Estimated by a model fitted to DFT

ML-predicted r2SCAN+rVV10 predicts that BaF2 (111) covered by Nb3Si2 (111) (remark: this method failed a lab check: work of separation) has a work of separation of 0.85 J/m². ML-predicted r2SCAN+rVV10 gives AlSb (110) covered by AlB2 (10-12) (remark: this method failed a lab check: work of separation) a work of separation of 1.41 J/m². ML-predicted r2SCAN+rVV10 gives Fm-3m BaSe(100) on I4/mmm SrO2(001) a work of separation of 0.46 J/m². ML-predicted r2SCAN+rVV10 gives Rb2SnCl6 (100) covered by Mo5Ge3 (100) (remark: this method failed a lab check: work of separation) a work of separation of 0.63 J/m².